Estimates from a network trained on simulations:

When Pd5Cu2In in I4/mmm is calculated with ML-r²SCAN, the DOS at the Fermi level (SOC included) is 0.47 per eV per atom.

When monoclinic Li7Cr8Si4AgS24 in C2/m is calculated with ML-r²SCAN, the vibrational free energy F_vib at T = 1000 K is -274 meV per atom.

We ran ML-r²SCAN on Li4AlGa3Hg8S16 in Cm and found that its polaron binding energy for electrons is 25 meV.

We ran ML-r²SCAN on tetragonal Al6SbIr8 in P4/nmm and found that its minimum plasma energy ħω_p is 3.4 eV.

When La3Pd4Ga7 in C2/m is calculated with ML-r²SCAN, the figure of merit ρ0λ is 21 ×10⁻¹⁶ Ω m².

We ran ML-r²SCAN on orthorhombic SrZn5 intermetallic in Pnma and found that its width of the hyperbolic region is 0.00 eV.

When In3AsP2H6O9 in P-3m1 is calculated with ML-HSE06, the electronic polarizability is 30 Å³ per formula unit.

We ran ML-r²SCAN on tetragonal Y2ZnCu5Au intermetallic in I-4 and found that its 450 nm reflectance is 50 %.